Values estimated by a neural network for possibly hypothetical materials

* CaSc3Ag2Se8 (I-43m): ML-r²SCAN+rVV10 interband ε2 (0.75 eV) 9.6